Estimated by a model fitted to DFT

Compound; Functional; Work of separation [J/m²]
BeO(112̄0) [P6₃mc]/ScAuSn(110) [F4̄3m] interface; estimated r2SCAN+rVV10; 0.62